Estimates, from a fitted model

For each compound: ML-estimated shear modulus [GPa]; ML-estimated polycrystalline Young's modulus [GPa]; ML-estimated Debye temperature [K]; ML-estimated formation enthalpy [eV/atom]
In2Ti2O7: 85 230 530 -2.65
Li4Co7Ge6: 62 160 412 -0.31
CaCo2Ni3SbRh: 49.9 140 297 -0.27